Values estimated by a neural network for possibly hypothetical materials (not calculations):

We ran ML-hybrid DFT (HSE06) on the (210) face of orthorhombic strontium molybdate(VI) in Pnma (from the bulk band edges) and found that its ionization potential is 8.75 eV.
We ran ML-hybrid DFT (HSE06) on the (001) monoclinic Mn3Sr2O8 surface in C2/m (from the bulk band edges) and found that its ionization potential is 3.95 eV.